| Crystal | Theory | Remark | Predicted Tauc bandgap Eg [eV] |
|---|---|---|---|
| amorphous Sn–Si–Te (13 at.% Sn, 66 at.% Si and 21 at.% Te) | ML-r2SCAN with HSE06's shift | a learned potential made the glass; this method failed a lab check | 0.7 |
| amorphous Al45Si43Hf12 oxynitride with 50% N | ML-r2SCAN with HSE06's shift | a learned potential made the glass; this method failed a lab check | 4.3 |
| amorphous Ni85Zr9B6 oxynitride with 37% N | ML-r2SCAN with HSE06's shift | a learned potential made the glass; this method failed a lab check | 3.0 |
| amorphous YWOx (Y:W = 64:36) | ML-r2SCAN with HSE06's shift | a learned potential made the glass; this method failed a lab check | 4.3 |
| amorphous germanium bismuth aluminum oxide (Bi/(Ge+Bi+Al) = 0.19, Al/(Ge+Bi+Al) = 0.03) | ML-r2SCAN with HSE06's shift | a learned potential made the glass; this method failed a lab check | 4.6 |
| amorphous AlLaHfOx (Al:La:Hf = 54:26:20) | ML-r2SCAN with HSE06's shift | a learned potential made the glass; this method failed a lab check | 5.9 |
| amorphous ZrLuOx (Zr:Lu = 66:34) | ML-r2SCAN with HSE06's shift | a learned potential made the glass; this method failed a lab check | 5.2 |
| amorphous Ti72Si16Gd12 oxide | ML-r2SCAN with HSE06's shift | a learned potential made the glass; this method failed a lab check | 4.2 |
| amorphous Ge–Te (57 at.% Ge and 43 at.% Te) | ML-r2SCAN with HSE06's shift | a learned potential made the glass; this method failed a lab check | 0.3 |
| amorphous AlHfZrOx (Al:Hf:Zr = 38:34:28) | ML-r2SCAN with HSE06's shift | a learned potential made the glass; this method failed a lab check | 5.4 |
| amorphous Zr-Al-Si-O-N (cation ratio Zr:Al:Si = 45:39:16, N/(N+O) = 0.06) | ML-r2SCAN with HSE06's shift | a learned potential made the glass; this method failed a lab check | 4.7 |
| amorphous Y-Al-O-N (cation ratio Y:Al = 84:16, N/(N+O) = 0.39) | ML-r2SCAN with HSE06's shift | a learned potential made the glass; this method failed a lab check | 3.3 |
| amorphous Bi-Ta-O-N (cation ratio Bi:Ta = 67:33, N/(N+O) = 0.33) | ML-r2SCAN with HSE06's shift | a learned potential made the glass; this method failed a lab check | 2.8 |
| amorphous Si-Zr-O-N (cation ratio Si:Zr = 80:20, N/(N+O) = 0.72) | ML-r2SCAN with HSE06's shift | a learned potential made the glass; this method failed a lab check | 3.6 |
| amorphous Ag–Te–S (71 at.% Ag, 8 at.% Te and 21 at.% S) | ML-r2SCAN with HSE06's shift | a learned potential made the glass; this method failed a lab check | 1.4 |
| amorphous Zr-Si-Hf-Y-O-N (cation ratio Zr:Si:Hf:Y = 37:31:19:13, N/(N+O) = 0.81) | ML-r2SCAN with HSE06's shift | a learned potential made the glass; this method failed a lab check | 3.1 |
| amorphous HfScTiOx (Hf:Sc:Ti = 44:30:26) | ML-r2SCAN with HSE06's shift | a learned potential made the glass; this method failed a lab check | 4.4 |
| amorphous Pd76Sn13Hf11 oxide | ML-r2SCAN with HSE06's shift | a learned potential made the glass; this method failed a lab check | 3.2 |
| amorphous Si80Ca11P9 oxide | ML-r2SCAN with HSE06's shift | a learned potential made the glass; this method failed a lab check | 7.3 |
| amorphous InHfWOx (In:Hf:W = 58:29:13) | ML-r2SCAN with HSE06's shift | a learned potential made the glass; this method failed a lab check | 3.6 |
| amorphous Y-Nb-Hf-O-N (cation ratio Y:Nb:Hf = 44:41:15, N/(N+O) = 0.11) | ML-r2SCAN with HSE06's shift | a learned potential made the glass; this method failed a lab check | 3.9 |
| amorphous AlSiTaOx (Al:Si:Ta = 59:21:20) | ML-r2SCAN with HSE06's shift | a learned potential made the glass; this method failed a lab check | 5.1 |
| amorphous Si57Nb43 oxide | ML-r2SCAN with HSE06's shift | a learned potential made the glass; this method failed a lab check | 4.6 |
| amorphous Al14Zr4Se82 | ML-r2SCAN with HSE06's shift | a learned potential made the glass; this method failed a lab check | 1.4 |